Formula	Symmetry	Case	Method	Antisite pair formation energy (nearby sites) [eV]
La12Fe6Sn	Im-3	Fe and La on each other's sites, charge: 0	ML-r2SCAN	2.57
Co1 Si1 Zn1	Pnma, no. 62	pair of Co_Zn and Zn_Co antisite defects, charge: 0	ML-r2SCAN	1.45
Al1 B7 Sb8	F-43m, no. 216	pair of Al_B and B_Al antisite defects, charge: 0	ML-r2SCAN+rVV10	0.76
LaAgAl	Pnma	Ag and Al on each other's sites, charge: 0	ML-r2SCAN	-0.06
Mn3Fe2B2	I41/amd	Fe and B on each other's sites, charge: 0	ML-r2SCAN	1.49
Ge3 O1	P-4m2, no. 115	pair of O_Ge and Ge_O antisite defects, charge: 0	ML-r2SCAN	2.33
F1 N1 O2	R-3m, no. 166	pair of F_N and N_F antisite defects, charge: 0	ML-r2SCAN	3.98
Cr2 Ga2 Rh5 Si1	P4/mbm, no. 127	pair of Cr_Si and Si_Cr antisite defects, charge: 0	ML-r2SCAN	0.93
Al12 Au5 Fe10 Mn8	Immm, no. 71	pair of Au_Fe and Fe_Au antisite defects, charge: 0	ML-r2SCAN	-0.08
Fe3 Sn7	Im-3m, no. 229	pair of Fe_Sn and Sn_Fe antisite defects, charge: 0	ML-r2SCAN	2.09
CdZnSe2	Pmc21	Cd and Zn on each other's sites, charge: 0	ML-r2SCAN	-0.03
trinickel silicide (Ni3Si)	Pnma, no. 62	pair of Ni_Si and Si_Ni antisite defects, charge: 0	ML-r2SCAN	1.86
Ge1 Ir2 Pt2	P-3m1, no. 164	pair of Pt_Ge and Ge_Pt antisite defects, charge: 0	ML-r2SCAN	0.98
MgCd4Se5	R3m	Cd and Mg on each other's sites, charge: 0	ML-r2SCAN+rVV10	-0.07
CaCd3Cu2GeS7	P-1	Cd and Cu on each other's sites, charge: 0	ML-r2SCAN	0.33
bismuth nickel oxide (BiNiO3)	P3m1, no. 156	pair of Bi_Ni and Ni_Bi antisite defects, charge: 0	ML-r2SCAN+U	1.71